Estimates, from a fitted model

For each compound: ML-estimated energy gap [electronvolts]; ML-estimated static dielectric constant; ML-estimated mean atomic volume [Å³]; ML-estimated polycrystalline bulk modulus [GPa]; ML-estimated shear modulus [GPa]
SrNb₂As₂O₁₁ is 3.28 20.3 14.08 64 42
In4Sb3S10 is 1.72 38.9 23.5 33 18
SiCN2Br is 5.61 3.95 21.4 13 7.6
Sc3AgSnO7 (space group P63) is 3.90 16.8 12.29 160 60
BeCu₂Sn₀.₉₉Ge₀.₀₁Te₄ is 0.84 13.2 26.3 53 25
EuSc₂Se₀.₀₅O₃.₉₅ (space group Pnma) is 2.67 19.0 12.78 150 78
CaCu₂Sn₀.₇₈Ge₀.₂₂Te₄ is 0.76 15.8 28.9 38 16
La₂Co₀.₃Mn₀.₇IrO₆ is 0.52 19.8 12.62 150 47
Sn₄PbSe₉ is 1.04 25.8 26.6 33 17
LiSi₀.₂₅Ge₁.₇₅N₃ is 4.12 9.6 11.01 140 90
Ca0.4Zn0.6O is 4.05 13.0 12.83 110 45
Cs₂RbSb(IBr₂)₂ is 2.30 10.9 42.9 12 6.1
Rb₀.₄Cs₃.₆CaNi₃F₁₂ is 5.03 6.5 16.92 43 24
In₀.₉₇Ga₀.₀₃Sb is 0.22 17.0 34.0 47 22
Cu₂Zn₀.₁₇Mg₀.₈₃SnS₄ is 1.60 9.6 20.5 68 26
K₆Al₄Zn₃Sn₆S₂₄ is 2.98 8.3 26.0 24 13
Cs₂W₂Mo₂O₁₃ is 3.09 21.7 16.05 56 27
NdY₂.₉₄Sc₀.₀₆S₆ is 2.23 17.9 22.9 77 35
PWI₆OF is 1.40 7.8 33.6 12 6.7
As₀.₈₁P₀.₁₉ (space group Cmce) is 0.14 16.4 22.0 31 20
Rb₀.₁₂₄₂Na₁.₉₄₅₈YAg₀.₉₂₈Cl₆ is 4.71 7.7 25.6 22 9
Cs₁₂Mn₃In₂Te₁₂ is 2.27 7.8 44.7 15 7.0
CrCu(SiS₃)₂ is 1.45 10.3 18.77 56 29
AlAs₀.₈₁Sb₀.₁₉ is 1.78 10.7 23.8 71 40
Sn₀.₂₅Ba₀.₇₅Te (space group Fm-3m) is 1.56 27.8 39.8 31 18
RbYSe₂ is 3.23 10.5 30.2 39 24
Ba₂CaAl₂Sb₄ is 0.59 19.6 32.0 38 22
TbCsP₄ is 1.26 12.8 26.3 31 20
Sr₂Y₀.₀₆Sb₁.₉₄S₃O₂ is 2.31 27.2 22.7 39 21
Sr₃Al₀.₉₅Ga₀.₀₅P₃ is 1.56 14.3 26.6 50 30
Zn₆In₆Ag₄Se₁₇ is 1.45 10.2 25.7 50 19
NaSc₀.₉₂Sm₀.₀₈Se₂O₆ is 5.36 9.0 14.47 41 24